amorphous Ta52Si35Al13 oxynitride with 16% N by ML-hybrid DFT (HSE06) (remark: a learned potential made the glass) -> estimated Eg including tail states 3.78 eV
amorphous Si53Sr41Mg6 oxynitride with 27% N by ML-DFT (r2SCAN) (remark: a learned potential made the glass) -> estimated Eg including tail states 3.14 eV
amorphous silicon aluminum titanium oxynitride (Al/(Si+Al+Ti) = 0.22, Ti/(Si+Al+Ti) = 0.06, N/(N+O) = 0.33) by ML-DFT (r2SCAN) (remark: a learned potential made the glass) -> estimated Eg including tail states 2.25 eV
amorphous Te0.45Se0.29As0.19Sb0.07 by ML-r2SCAN+D3 (remark: a learned potential made the glass) -> estimated band gap excluding tail states 1.09 eV